Task: estimate the ML-r2SCAN meta-GGA result for molybdenum containing dissolved bismuth at 600 kelvin.
Answer: Gibbs free energy of grain boundary segregation -1.6 eV

Q: What does ML-r2SCAN+rVV10 give for amorphous As22In5Se73 (remark: a learned potential made the glass)?
A: The ρ is 4.5 g/cm3.

Task: estimate the ML model of the study of a defect (r2SCAN, against HSE06's band edges) result for substitutional Sb on the Ge site (Sb_Ge) in Hg4GeN4 in C2/c (remark: further charges may be stable).
Answer: defect formation energy (DFE) with E_F at the center of the band gap, under defect-favoring growth conditions 0.4 eV

Q: What does ML-r2SCAN+rVV10 give for InZn2NaTe4 in I-4?
A: The shear modulus of elasticity is 12 GPa.

Task: estimate the ML-r2SCAN meta-GGA result for the Zr5Pb3–CdZnTe2(110) interface.
Answer: interfacial energy γ 0.1 J/m^2

Q: What does ML-r2SCAN meta-GGA give for LaMnPS2 in P63 (temperature: 300)?
A: The mean κ_lat at 300 K with no phonon–isotope scattering (r2SCAN phonon BTE) is 2.1 W m⁻¹ K⁻¹.

Q: What does ML-DD-RSH-CAM give for Os on Zn's site in HgZnSe2 in Pna21 (remark: further charges may be stable)?
A: The trap level E_t − E_v (0/-) is 1.9 eV.

Q: What does ML-r2SCAN meta-GGA give for a (10-14)-oriented surface of UTh2Sn2Cl10 in R-3m?
A: The ionization potential is 4.2 eV.